Estimated by a model fitted to DFT

* monoclinic ZnGaInO4 (P2/m), Cd incorporated on the Ga sublattice paired with Se incorporated on the O sublattice, alloy with ordered site occupancy: estimated DFT-HSE06 binding energy Eb (energy cost of separating the pair) for Cd_Ga^{+} + Se_O^{4+} ⇌ (Cd_Ga-Se_O)^{5+} 2.02 eV
* 4H-SiC, migration of the Fe interstitial, +1 charge state: ML-predicted DFT-r2SCAN migration barrier 2.4 eV
* cubic BN, Ta incorporated on the B sublattice paired with Ta incorporated on the B sublattice: ML-predicted DFT-HSE06 binding energy Eb (energy cost of separating the pair) for Fermi level at the conduction band minimum 2.23 eV
* β-Si3N4 (P6_3/m), C incorporated on the N sublattice paired with Sc incorporated on the Si sublattice: ML-predicted DFT-HSE06 (remark: shallow levels aren't counted) (2+/+) level relative to the valence band maximum 0.36 eV
* AlN, As incorporated on the Al sublattice paired with As incorporated on the N sublattice: ML-predicted DFT-HSE06 (remark: shallow levels aren't counted) (2+/+) level's depth below the conduction band minimum 2.57 eV
* garnet Al5Y3O12, migration of the vanadium interstitial, +1 charge state: estimated DFT-r2SCAN migration barrier 1.05 eV
* rhombohedral AlLaO3, Ge incorporated on the Al sublattice paired with Na incorporated on the Al sublattice: surrogate DFT-HSE06 (remark: shallow levels aren't counted) (-/2-) level's depth below the conduction band minimum 0.03 eV
* zircon-type ZrSiO4, migration of the Sb interstitial, -1 charge state: ML-DFT-r2SCAN migration barrier 0.47 eV